Machine-learning estimates, not calculations

Compound, Theory, Remark, Work of separation [J/m²]
Os(0001) on LiCl(110) (rock salt structure), ML-r²SCAN+rVV10, this method failed a lab check: a work of adhesion's change between two substrates, 0.66
trigonal GaPO4(0001)/orthorhombic RuGa2(010), ML-r²SCAN+rVV10, -, 2.29
Cmcm Fe3Al2Si4(001) on Im-3m Mo(110), ML-r²SCAN+rVV10, -, 4.45
α2-Ti3Al(10-10)/cubic ZrC(100), ML-r²SCAN+rVV10, -, 2.95
tetragonal MgSiAs2(110)/orthorhombic LaAsTe(001), ML-r²SCAN+rVV10, -, 0.72
rock-salt TbAs(100)/rock-salt TmN(100), ML-r²SCAN+rVV10, this method failed a lab check: work of separation, 1.01
hexagonal LiPd(0001)/trigonal SiO2(10-11), ML-r²SCAN+rVV10, this method failed a lab check: work of separation, 3.19
Hf(0001)–Ta2B(101) interface, ML-r²SCAN+rVV10, "this method has passed no lab check, and failed one on pairs that react", 4.55